## Cu3Au(111) on HfO2(110) (polar orthorhombic hafnia structure)
ML-r2SCAN+rVV10 results
remark: this method failed a lab check
reversible work per unit area to separate the interface into two free surfaces: 1.3 J/m²

## SrGd2F8 [P2]
ML-r2SCAN results
average LTC at 300 K excluding isotope scattering, from r2SCAN Boltzmann transport calculations: 1.8 W/(m K)

## YMn3Mo4O12 [P-1]
ML-r2SCAN+U results
remark: without LO-TO splitting
ω_max(Γ): 676 cm⁻¹

## RhGeTe [P213], (410) surface
ML-r2SCAN results
surface energy γ: 0.8 J/m²

## Y3Pd20Ga6 [Fm-3m]
ML-PBEsol results
ΔH_f: -0.7 eV atom⁻¹

## RhIrP [Fm-3m], (111) surface
ML-r2SCAN results
vacuum work function: 4.9 eV

## a-Ge–As–Te–Se (7 at.% Ge, 11 at.% As, 57 at.% Te and 25 at.% Se)
ML-r2SCAN+D3 results
remark: a learned potential made the glass
estimated band gap excluding tail states: 1.1 eV

## amorphous tantalum niobium tungsten oxide (Nb/(Ta+Nb+W) = 0.25, W/(Ta+Nb+W) = 0.05)
ML-r2SCAN with HSE06's shift results
remark: a learned potential made the glass; this method failed a lab check
estimated optical band gap (Tauc): 4.3 eV

## Ni2Si(100)/Ca2Ga2O5(010) stack
ML-r2SCAN+rVV10 with HSE06 band edges results
remark: this method failed a lab check
n-SBH: 1.1 eV

## Mg2ZnO3 [Cmc21]
ML-HSE06, on the structure from r2SCANh results
electronic contribution to the relative permittivity at the HSE06 level: 3.0

## Ca3ZnPtO6 [R-3c]
ML-r2SCAN results
remark: without LO-TO splitting
ω_max(Γ): 663 cm⁻¹

## Nd2Si3PdO8 [C2/m]
ML-HSE06 results
remark: 4f levels left out
estimated energy gap: 2.3 eV

## BaSe(100)/Nb2O5(001)
ML-r2SCAN+rVV10 with HSE06 band edges results
VBM of BaSe relative to Nb2O5: 3.1 eV

## Nb3O5F [Pc]
ML-r2SCAN+U results
m_h*: 3.0 m_0

## NbIr2 [Cmmm]
ML-r2SCAN results
estimated energy gap: 0.0 eV

## Al2InGa6P9 [I-42d], Vac_Ga defect, in the growth that favours it most
ML-r2SCAN with HSE06 band edges results
remark: further charges may be stable
midgap formation energy: 3.1 eV

## ReF3 [P21/m], interstitial H
ML-r2SCAN+rVV10 with HSE06 band edges results
remark: further charges may be stable
(0/+) defect level above the top of the valence band: 1.0 eV

## Rb6Mn3V4F23 [P4212]
ML-r2SCAN+U results
CBM effective mass: 28 m_0

## Zr8TaCuSiNi6 [Fmmm]
ML-r2SCAN results
intraband plasma frequency: 2.6 eV

## amorphous aluminum lanthanum tantalum oxide (La/(Al+La+Ta) = 0.4, Ta/(Al+La+Ta) = 0.11)
ML-r2SCAN results
remark: a learned potential made the glass
estimated E_g (with band tails): 4.2 eV

## PbGa2O4 [Pna21]
ML-r2SCAN results
rigidity modulus: 29 GPa

## Ir2Si(001) covered by NbAs2(001)
ML-r2SCAN+rVV10 results
remark: this method failed a lab check
work per unit area to separate the interface into two free surfaces: 3.7 J/m²

## Sr2La2MgMnO8 [P-1]
ML-r2SCAN+U results
estimated energy gap: 2.4 eV

## LaPd3 on AlGaN2(10-10)
ML-r2SCAN results
areal energy density of the interface: 1.0 J/m²

## CuScTiO4 [C2/m]
ML-r2SCAN+U and HSE06 results
static relative permittivity: 24

## YB2/GaSb(110) Schottky junction
ML-r2SCAN results
areal energy density of the interface: 0.6 J/m²

## In0.25Ga0.75As0.875Sb0.125/Al0.8125In0.1875As interface, (001) orientation, at the in-plane lattice constant of InP
ML-HSE06 + spin-orbit coupling results
remark: this method failed a lab check
CBM of In0.1875Al0.8125As relative to In0.25Ga0.75As0.875Sb0.125: 0.7 eV

## Mo [Im-3m], dilute Ni solute
ML-r2SCAN results
solution energy referenced to the solute's elemental chemical potential: 0.9 eV

## WB(112) (α-MoB structure)/Ni(001) interface
ML-r2SCAN+rVV10 results
remark: this method failed a lab check
reversible work per unit area to separate the interface into two free surfaces: 4.7 J/m²

## Ba4Sb2O(001) covered by BaSiO3(001)
ML-r2SCAN+rVV10 results
remark: this method failed a lab check
work per unit area to separate the interface into two free surfaces: 0.6 J/m²

## Na9Co2Cu8Pt4 [P42/mnm]
ML-r2SCAN results
electron-phonon resistivity at 300 K: 21 micro-ohm cm

## KTcO4 [I41/a], O vacancy (Vac_O) diffusion, ion charge: -2, path: the easiest
ML-HSE06 on a learned potential's paths results
migration energy barrier: 0.7 eV